Estimates for ideal, clean interfaces

- YPt3(100) (Pm-3m) on ZrSi2(001) (Cmcm): ML-estimated r2SCAN+rVV10 work of separation 4.32 J/m²